Estimates, from a fitted model

For each compound: ML-estimated elastic constant C11 [gigapascals]; ML-estimated compression modulus [GPa]; ML-estimated formation enthalpy [eV/atom]; ML-estimated thermal conductivity [W m⁻¹ K⁻¹]
Al₀.₉₃Sc₀.₀₇N (P6₃mc, No. 186) 348, 194, -1.66, 16.6
Fe₀.₃Mo₀.₇ 366, 255, 0.04, 14.1
LiY₀.₆Gd₀.₄F₄ 112, 79, -4.04, 3.84
Al₂HgO₄ 237, 178, -2.58, 4.59
YbCu4P12 159, 91, -0.34, 3.78
GeO 95, 39.6, -1.41, 6.4
Cs₆LiMo₃Cl₁₉ 19.7, 13.7, -1.75, 0.78
MnTlCu2 95, 85, 0.05, 31.0
VBO₄ (P3₁21, No. 152) 118, 35.8, -2.42, 8.5
Zr₃Rh₂ (R3̄, No. 148) 176, 138, -0.71, 5.5
B₀.₂₉F₀.₇₁ 11.1, 5.2, -2.79, 2.81
LuPb (Pm3̄m, No. 221) 93, 61, -0.54, 25.8
Na2Y5In9 94, 55, -0.51, 11.1
KRbF2 62, 30.1, -2.91, 2.12
LaRu₄In₁₂ 153, 87, -0.26, 5.5
Cd₂Sn 67, 45.9, -0.01, 37.8
Al₀.₈Ni₀.₃₁₆Co₆.₀₀₄W₀.₈₈ 301, 219, -0.12, 16.6
Fe0.2632Ni2.6618Ca0.081Mg0.069Al1.9Si3O12 330, 191, -2.69, 5.8
Sr₀.₈Er₀.₂ 20.4, 14.9, 0.02, 6.0
TiSe₁.₉O₀.₁ (P3̄m1, No. 164) 119, 38.1, -1.28, 3.06
Tl₃AsO₃ (R3m, No. 160) 42.2, 26.6, -0.99, 0.77
Y₄Ti₄CdGa₂O₁₈ 266, 167, -3.22, 2.03
Li3LaP3N7 243, 125, -1.11, 4.79
Ti(WO₄)₂ 151, 79, -2.46, 3.70
Gd₄Si₂Te₂.₂₅S₀.₇₅O₇ 164, 101, -3.00, 1.64
Co₀.₉₈Fe₀.₀₂ 270, 188, 0.00, 133
CdBrF (P4/nmm, No. 129) 90, 41.1, -1.74, 1.62
Fe₄Si₃O₁₂ 261, 152, -2.36, 7.2
K₂SeI₆ (Fm3̄m, No. 225) 19.5, 14.4, -0.69, 0.501
W3Ge5.07Te1.93 197, 98, -0.06, 5.6
Ti₀.₄Nb₀.₆ 178, 138, -0.03, 13.8
Ca₀.₂Ni₀.₈ 175, 124, -0.15, 32.5